Compound & Space group & Method & Remark & Minimum lattice thermal conductivity [W/(m K)] \\
\hline
ordered Sr$_{0.25}$Ca$_{0.75}$CuPt & R3m, rhombohedral & ML-DFT (r2SCAN) & probably metallic, and in good metals electrons carry most of the heat & 0.633 \\